Surrogate-model predictions

formula & symmetry & case & method & remark & result \\
\hline
wurtzite GaN & - & complex of substitutional N on the Ga sublattice and a C interstitial & ML-HSE06 & shallow levels aren't counted & (+1/0) level measured from the valence band maximum 1.83 eV \\
HfZrO4 & Pc & complex of a La_Zr substitution and scandium on the hafnium site, an ordered alloy & ML-estimated HSE06 & - & binding energy (positive if they attract) (between neutral defects) 0.98 eV \\